formula & symmetry & case & theory & remark & result \\
\hline
cubic BaF2(110)/half-Heusler YPtSb(110) interface & - & - & ML-r2SCAN+rVV10 with HSE06 band edges & - & valence-band offset (film minus the substrate) -6.73 eV \\
potassium scandium chromium sulfide (K2ScCrS4) & P-1 & vacant S site & ML-DD-RSH-CAM & further charges may be stable & (0/-1) acceptor level above the valence band 2.97 eV \\
KTaO3/CaTiO3 on Ba0.5Pb0.5SnO3(001) & - & - & an ML model of a dielectric-dependent hybrid + spin-orbit coupling & this method failed a lab check & conduction-band offset (second layer minus the first layer) 0.02 eV \\
KxNa1−xTaO3 (x = 0.5)/Sr0.5Pb0.5Hf0.75Ti0.25O3 interface on a (001) BaTiO3 substrate & - & - & an ML model of a dielectric-dependent hybrid + spin-orbit coupling & this method failed a lab check & valence-band offset (first layer minus the second layer) -1.07 eV \\
In0.125Ga0.875As0.625Sb0.375/InxAl1−xAs (x = 0.6875) interface on a (001) InP substrate & - & - & ML-HSE06 + spin-orbit coupling & this method failed a lab check & valence-band offset (first layer minus the second layer) 0.46 eV \\
ZrC(100)/ML WSSe (S side down) contact & - & - & ML-r2SCAN+rVV10 with HSE06 band edges & this method failed a lab check & Φ_Bn 0.20 eV \\
rhombohedral LaAlO3(10-14)/tetragonal TaP(101), lattice match 2 & - & - & ML-r2SCAN+rVV10 & this method failed a lab check & work of separation per unit area 1.82 J/m2 \\
Au8RhPd5 & P6/mmm & - & ML-r²SCAN & - & plasma energy ħω_p 4.75 eV \\
In0.1875Al0.8125As0.9375P0.0625/Ge1−xSnx (x = 0.125) interface on a (001) GaAs substrate & - & - & ML-HSE06 + spin-orbit coupling & this method failed a lab check & valence-band offset (first layer minus the second layer) -1.28 eV \\
Rh(110)/ML MoSi2N4 contact & - & - & ML-r2SCAN+rVV10 & - & ideal work of separation (unrelaxed) 0.82 J/m2 \\
Sr24MnIr7Cl48 & P-1 & - & ML-r²SCAN & - & E_form -2.33 eV per atom \\
P1 Sc2 Se1 & R-3m & - & ML-r²SCAN & - & bulk modulus B_0 94 GPa \\
a-Ga15Ge18Si7Se60 & - & - & an ML model of a learned potential & - & specific mass 4.29 g/cm³ \\
cubic TaN(100)/hexagonal Pt2Ge(10-10) & - & - & ML-r2SCAN+rVV10 & this method failed a lab check & work of separation per unit area 2.85 J/m2 \\
Hg2 Li3 Nb1 S12 Tl4 Zn4 & P2 & - & ML-r2SCAN+rVV10 & - & α_V/3 at 300 K 14.6 ×10⁻⁶ K⁻¹ \\
intermetallic Li2Ga(01-11) surface & P-3m1 & - & ML-r²SCAN & - & surface energy γ 0.67 J/m2 \\
a-(GeO2)0.73(TiO2)0.11(HfO2)0.11(TeO2)0.05 & - & - & ML-r²SCAN & a learned potential made the glass & zero-frequency dielectric constant 8.1 \\
Hf8Tl2C7 & R-3m & - & ML-r2SCAN+rVV10 & - & shear modulus 115 GPa \\
intermetallic Cs2Au2HgBi2 & C2/m & neutral vacant Hg site, mercury-rich environment & ML-r²SCAN & - & defect formation energy 0.98 eV \\
amorphous As47In23Te30 & - & - & ML-r²SCAN & a learned potential made the glass & zero-frequency dielectric constant 22.8 \\
AgMnO4 & P-1 & - & ML-r2SCAN+U+rVV10 & - & predicted energy band gap 0.71 eV \\
Cs2AgNbS4 & Fddd & - & ML-HSE & - & predicted energy band gap 3.23 eV \\
RaBeAsH & P3m1 & - & ML-r²SCAN & - & conduction-band effective mass 0.45 m_0 \\
intermetallic LiScPb11 & C2/m & - & ML-r2SCAN+rVV10 & - & E_form -0.08 eV per atom \\